Machine-learning estimates for materials that may not exist (not simulated directly).

Calculations on glassy SiSbTeSe (atomic ratio Si:Sb:Te:Se = 20:26:44:10) with an ML model of a learned potential yield a specific mass of 4.85 g/cc.
With an ML model of a learned potential, we obtain for glassy La–Si–Al–O (18 at.% La, 12.4 at.% Si, 7.1 at.% Al and 62.5 at.% O) a specific mass of 4.59 g/cc.